A fitted model's guesses for materials that may not exist (not simulated directly).

When O7PdRuY9 (No. 189) is calculated with ML-DFT-r2SCAN, the bulk elastic modulus is 123 GPa.
We ran ML-r2SCAN+rVV10 on AlTe6W3 (No. 44) and found that its bulk elastic modulus is 65 GPa.
When BaMg3Si2 (C2/m) is calculated with ML-DFT-r2SCAN, the bulk elastic modulus is 46.2 GPa.
We ran ML-DFT-r2SCAN on B4C5Ta6 (No. 164) and found that its bulk elastic modulus is 327 GPa.
We ran ML-DFT-r2SCAN on Ir2RhV (No. 38) and found that its bulk elastic modulus is 325 GPa.
When Al2La8Si (No. 12) is calculated with ML-DFT-r2SCAN, the bulk elastic modulus is 37.2 GPa.
When Ca7Mg21Pt7Zn2 (No. 162) is calculated with ML-DFT-r2SCAN, the bulk elastic modulus is 51.0 GPa.
We ran ML-r2SCAN+U on O49Ta2Ti22 (No. 25) and found that its bulk elastic modulus is 184 GPa.
We ran ML-DFT-r2SCAN on SbSiZr (No. 129) and found that its bulk elastic modulus is 113 GPa.
We ran ML-DFT-r2SCAN on AlAs2Ge (No. 166) and found that its bulk elastic modulus is 76 GPa.
When CaHf4LaN8Sc2 (No. 25) is calculated with ML-DFT-r2SCAN, the bulk elastic modulus is 212 GPa.
When AlCa3 (R-3m) is calculated with ML-DFT-r2SCAN, the bulk elastic modulus is 25.1 GPa.
We ran ML-DFT-r2SCAN on NaTl6In7Se7S7 (C2/c) and found that its bulk elastic modulus is 39.7 GPa.
We ran ML-DFT-r2SCAN on Ca6InGa4Sn4 (Cmcm) and found that its bulk elastic modulus is 45.0 GPa.
When KSe2Sm (No. 166) is calculated with ML-r2SCAN+rVV10, the bulk elastic modulus is 40.4 GPa.
We ran ML-DFT-r2SCAN on Au3Fe2Pd6VZr7 (No. 12) and found that its bulk elastic modulus is 149 GPa.